compound & method & remark & predicted Tauc gap [eV] \\
\hline
Sn-doped B$_{2}$O$_{3}$ glass (19 cation % Sn) & ML-r2SCAN with HSE06's shift & a learned potential made the glass; this method failed a lab check & 5.00 \\